Machine-learning estimates, not calculations

crystal  space group  case  functional  remark  result
rutile GeO₂  P4₂/mnm  complex of C substituting for O and interstitial Co  surrogate hybrid DFT (HSE06)  shallow levels aren't counted  E(+4/+3) - E_VBM 0.84 eV
rhombohedral LaAlO3  R-3c  B on Al's site next to Ca on Al's site  estimated hybrid DFT (HSE06)  shallow levels aren't counted  E(+2/+1) - E_VBM 0.31 eV
monoclinic ZrO2  P21/c  In on Zr's site next to Ti on Zr's site  ML-estimated hybrid DFT (HSE06)  shallow levels aren't counted  E(+1/0) - E_VBM 0.49 eV
polar orthorhombic HfO₂  Pca2₁  complex of Nb substituting for Hf and S substituting for O  ML-hybrid DFT (HSE06)  shallow levels aren't counted  E(-4/-5) - E_VBM 6.03 eV
monoclinic Ga₂O₃  -  complex of interstitial C and interstitial Cl  estimated hybrid DFT (HSE06)  shallow levels aren't counted  E(0/-1) - E_VBM 3.78 eV
wurtzite GaN  P6₃mc  complex of Ba substituting for Ga and Hf substituting for Ga  ML-hybrid DFT (HSE06)  shallow levels aren't counted  E(+1/0) - E_VBM 0.67 eV
low quartz (SiO₂)  -  complex of Li substituting for Si and interstitial vanadium  surrogate hybrid DFT (HSE06)  shallow levels aren't counted  E(+1/0) - E_VBM 2.97 eV
ZnGaInO₄  P2/m  complex of Li substituting for Zn and Sr substituting for Ga, alloy in an ordered configuration  estimated hybrid DFT (HSE06)  shallow levels aren't counted  E(0/-1) - E_VBM 0.91 eV
diamond (C)  -  complex of Ru on a lattice site and interstitial F  estimated hybrid DFT (HSE06)  shallow levels aren't counted  E(+1/0) - E_VBM 3.09 eV
Si-I  -  complex of Pt on a lattice site and interstitial N  ML-hybrid DFT (HSE06)  shallow levels aren't counted  E(0/-1) - E_VBM 0.69 eV
4H-SiC  P6₃mc  complex of Ga substituting for C and P substituting for C  ML-predicted hybrid DFT (HSE06)  shallow levels aren't counted  E(+2/+1) - E_VBM 0.31 eV
HfSiO₄  I4₁/amd  complex of In substituting for Si and Lu substituting for Si  ML-estimated hybrid DFT (HSE06)  shallow levels aren't counted  E(-1/-2) - E_VBM 1.57 eV
rutile TiO₂  P4₂/mnm  complex of Ga substituting for Ti and Mo substituting for Ti  ML-hybrid DFT (HSE06)  shallow levels aren't counted  E(+3/+2) - E_VBM 0.19 eV
zincblende AlAs  F-43m  complex of In substituting for Al and Ta substituting for Al  ML-predicted hybrid DFT (HSE06)  shallow levels aren't counted  E(+2/+1) - E_VBM 0.91 eV
tetragonal TiSrO₃  -  complex of Hf substituting for Ti and Te substituting for O  estimated hybrid DFT (HSE06)  shallow levels aren't counted  E(+2/0) - E_VBM 1.51 eV
α-Al₂O₃  R-3c  complex of F substituting for O and Nb substituting for Al  estimated hybrid DFT (HSE06)  shallow levels aren't counted  E(0/-1) - E_VBM 6.81 eV